Output of a DFT surrogate for possibly hypothetical materials (not simulated directly).

We ran ML-r2SCAN on Y6SnGe2S3 (C2/m, no. 12) and found that its estimated band gap is 0.0 eV.

When intermetallic Hf2V2Zn3 (P6/mmm, no. 191) is calculated with ML-r2SCAN, the formation energy is -0.2 eV per atom.

When a neutral vacant oxygen site in calcium magnesium chromium oxide CaMg30CrO32 (P4/mmm, no. 123) (O-rich) is calculated with ML-r²SCAN+U, the formation energy is 6.5 eV.

When bilayer Cu3Te2S6Br2 is calculated with ML-r²SCAN+rVV10 (remark: this method failed a lab check), the work of separation is 0.31 J/m².

When amorphous P39Se61 is calculated with ML-r²SCAN+rVV10 (remark: a learned potential made the glass), the formation energy is 0.0 eV/atom.

We ran ML-r2SCAN on intermetallic Sr2AgSn2 (C2/m, no. 12) and found that its bulk modulus is 41 GPa.

We ran ML-r²SCAN+rVV10 with HSE06 band edges on nitrogen replacing sulfur in mercury sulfide HgS (P3221, no. 154) (remark: further charges may be stable) and found that its transition level above valence band (0/-1) is 1.1 eV.

We ran ML-r²SCAN+rVV10 on the lithium silver bromide Li2AgBr3 (C2/m, no. 12) and found that its shear modulus is 14 GPa.